These calculated values have been blurred a little, so none is exact

## 2H-WSe2, pair made of an interstitial hydrogen atom and a missing tungsten atom
approximate HSE06 results
binding energy (positive if they attract) (between neutral defects): 1.79 eV

## 4H-SiC, pair made of the carbon self-interstitial and a sulfur-on-carbon substitution
approximate HSE06 results
remark: S_C–C_i(+3) is lower with its parts further apart; the host may rearrange around S_C–C_i(+3); S_C–C_i(+2) is lower with its parts further apart
transition level above valence band (+3/+2): -0.18 eV

## monoclinic HfO2 [P2_1/c], pair made of a lutetium-on-hafnium substitution and a barium-on-hafnium substitution
approximate HSE06 results
remark: the host may rearrange around Ba_Hf–Lu_Hf(-1)
transition level above valence band (-1/-3): 1.88 eV

## α-Al2O3 [R-3c], Ge on Al's site next to interstitial O
approximate HSE06 results
binding energy (positive if they attract) (Ge_Al(+1) + O_i(0) → Ge_Al–O_i(+1)): -0.14 eV

## alpha-quartz SiO2, pair made of an interstitial copper atom and a zirconium-on-silicon substitution
approximate HSE06 results
remark: the host may rearrange around Zr_Si–Cu_i(-1)
transition level above valence band (+1/-1): 5.43 eV

## tetragonal GeO2 [P4_2/mnm], diffusion of the Ta(Ge)-v(Ge) complex, rutile, triply negative
approximate r2SCAN results
migration barrier (along [0 0 1]): 4.56 eV

## bixbyite In2O3 [Ia-3], pair made of a germanium-on-indium substitution and a carbon-on-oxygen substitution
approximate HSE06 results
binding energy (positive if they attract) (C_O(+2) + Ge_In(+1) → C_O–Ge_In(+3)): 1.73 eV

## β-Ga2O3, missing gallium atom
approximate HSE06 results
remark: v_Ga(+1) can rearrange into a lower defect; the host may rearrange around v_Ga(+1); v_Ga can rearrange into a lower defect
transition level above valence band (+1/-1): 1.74 eV

## Si-I, pair made of an interstitial chlorine atom and substitutional carbon
approximate HSE06 results
remark: the host may rearrange around C_Si–Cl_i(0)
transition level above valence band (0/-1): 0.91 eV

## baddeleyite (ZrO2), pair made of a silicon-on-zirconium substitution and a nitrogen-on-oxygen substitution
approximate HSE06 results
remark: N_O–Si_Zr(+5) can rearrange into a lower defect; N_O–Si_Zr(+5) may not be converged
binding energy (positive if they attract) (N_O(+5) + Si_Zr(0) → N_O–Si_Zr(+5)): 1.99 eV

## hexagonal GaN, pair made of a calcium-on-gallium substitution and a boron-on-gallium substitution
approximate HSE06 results
binding energy (positive if they attract) (B_Ga(0) + Ca_Ga(-1) → B_Ga–Ca_Ga(-1)): 0.11 eV

## monoclinic InGaZnO4 [P2/m], pair made of a nitrogen-on-oxygen substitution and a magnesium-on-zinc substitution, modeled as an ordered alloy
approximate HSE06 results
remark: Mg_Zn–N_O(+4) has rearranged away from the named sites; Mg_Zn–N_O(+4) may not be converged
transition level above valence band (+4/0): 0.69 eV

## hexagonal Si3N4 [P6_3/m], H(i) migration, β-phase, singly positive
approximate HSE06 results
migration barrier (along [0 0 1]): 1.38 eV

## cubic Sc2O3 [Ia-3], interstitial H next to interstitial H
approximate HSE06 results
binding energy (positive if they attract) (H_i(-1) + H_i(-1) → H_i–H_i(-2)): -0.12 eV